Estimates for ideal, clean interfaces

When a film of cubic ScS (100) on cubic GaP (100) is calculated with surrogate r2SCAN+rVV10 (remark: this method failed a lab check: work of separation), the work of separation is 1.34 J/m2.
We ran surrogate r2SCAN+rVV10 on a film of cubic LiTl (111) on hexagonal AlB$_2$ (10-11) and found that its work of separation is 1.48 J/m2.
We ran surrogate r2SCAN+rVV10 on a film of cubic Li$_2$Te (111) on rhombohedral RbLuSe$_2$ (11-20) and found that its work of separation is 0.46 J/m2.
We ran surrogate r2SCAN+rVV10 on a film of cubic ScS (100) on cubic Co$_3$O$_4$ (100) (remark: this method failed a lab check: work of separation) and found that its work of separation is 3.81 J/m2.
We ran surrogate r2SCAN+rVV10 on a film of hexagonal CdSe (10-10) on trigonal BaMg$_2$Bi$_2$ (0001) and found that its work of separation is 0.71 J/m2.
When P63/mmc Zn(0001) on Pm-3n Mo3Ge(111) is calculated with surrogate r2SCAN+rVV10, the work of separation is 3.22 J/m2.
When a film of cubic Co (100) on tetragonal FeNi (001) is calculated with surrogate r2SCAN+rVV10, the work of separation is 6.64 J/m2.
We ran surrogate r2SCAN+rVV10 on Fm-3m NiSi2(110) on Pnma Ni2Ge(100) and found that its work of separation is 2.45 J/m2.